Surrogate-model predictions

Q: What does estimated HSE06 give for an interstitial iron atom neighboring an interstitial vanadium atom in 2H-MoS₂ (P6₃/mmc) (remark: shallow levels aren't counted)?
A: The transition level ε(+/0) measured from the VBM is 1.26 eV.

Task: estimate the ML-HSE06 result for the 1NN complex of Ag occupying one C site with Se at a site normally held by C in 4H-SiC (remark: shallow levels aren't counted).
Answer: ε(0/-1) − E_V 2.01 eV